crystal; space group; case; functional; remark; result
Sr₆Al₅SiPt₆; Ibam; -; ML-r²SCAN; -; plasma frequency 2.84 eV
Zn₂CuTi₅; P4̄2₁m; -; ML-r²SCAN; -; predicted band gap 0.00 eV
LiClO₄; Pnma; Li vacancy (V(Li)), in the growth that favours it most; ML-r2SCAN with HSE06 band edges; further charges may be stable; formation energy with Fermi level in mid gap -1.06 eV
Rb₄O₃H₃I; P2₁/m; -; ML-r²SCAN; -; electron effective mass 0.44 m_e